Predictions of a model fitted to DFT for possibly hypothetical materials

[ML-r²SCAN+rVV10] CuPd(110) on Mo2C(111) (ζ-Fe2N structure) (remark: this method failed a lab check): work of separation = 3.41 J/m²
[ML-r2SCAN] Ti2PdSc2 (C2/m), (20-1) surface: work function = 3.46 eV
[ML-r²SCAN with HSE06 band edges] orthorhombic bismuth metasilicate (Cmc21), Bi vacancy (V_{Bi}), in the growth that favours it most (remark: further charges may be stable): formation energy with Fermi level in mid gap = 2.51 eV
[ML-r²SCAN on a learned potential's paths] CaLa3Al8 (P3m1), La diffusion via vacancies, path: the easiest: migration barrier = 1.44 eV
[ML-r2SCAN] Fe6AuGe (P4/mmm), (111) surface: surface energy = 1.90 J/m2
[ML-r2SCAN] BaAg5 (P6/mmm): predicted band gap = 0.00 eV
[ML-r2SCAN] crystalline Zr3MoN4 in contact with HfO2, with 7 O/nm² at the interface (remark: a learned potential made the glass): unrelaxed work of separation = 4.56 J/m²
[ML-DD-RSH-CAM] B2 Ge1 O5 (C2), Zn substituting for B (remark: further charges may be stable): transition level above valence band (+1/0) = 2.00 eV
[ML-r2SCAN] Ba2Si (dibarium silicide) (Pnma) (remark: without LO-TO splitting): top optical phonon = 199 cm-1
[ML-r2SCAN] Fe9Al (C2/m): energy of formation = -0.08 eV/atom
[ML-r²SCAN+rVV10] CsCrHfO3 (P21/m): bulk modulus = 58 GPa
[an ML model of a learned potential] (Al2O3)0.636(MgO)0.305(Ta2O5)0.059 glass: density = 3.48 g/cm³
[ML-r2SCAN] Pt6ZnBi (P4/mmm): bulk modulus = 208 GPa
[ML-r²SCAN+rVV10] Ac2Zn2Te (R-3m), (0001)-oriented surface: work function = 4.27 eV
[ML-r²SCAN+rVV10] Rb2CdZn4As4 (Cmcm): energy of formation = -0.43 eV/atom
[ML-r²SCAN+U and HSE06] Ba7SrFe4Sb4Se24 (C2/m): electronic permittivity = 8.02
[ML-r²SCAN+rVV10 with HSE06 band edges] single-layer WSi2N4 on a RuO2(110) electrode (remark: this method failed a lab check): electron barrier = 2.06 eV
[ML-r²SCAN+rVV10] La8As4O3S (R-3m): plasma frequency = 3.00 eV
[ML-r²SCAN+rVV10 on a learned potential's paths] AgSiSe3 (P-31m), Se diffusion via vacancies, ion charge: -2, path: the easiest: migration barrier = 0.87 eV
[ML-r2SCAN] Ti4AlC2Ga (P-6m2): shear modulus = 121 GPa
[ML-r²SCAN with HSE06's shift] (TiO2)0.804(Nb2O5)0.117(PbO)0.078 glass (remark: a learned potential made the glass; this method failed a lab check): predicted Tauc gap = 3.93 eV
[ML-r²SCAN+rVV10] double-layer BaSb2F12 (remark: this method failed a lab check): work of separation = 0.284 J/m²
[ML-RPBE] Be5Nb15Ge12As4 (P42/mcm), (100) surface: adsorption energy of H by RPBE = -0.61 eV
[ML-r²SCAN+rVV10] Si0.66Y0.34O1.45N0.26 glass (remark: a learned potential made the glass): formation energy = -2.97 eV/atom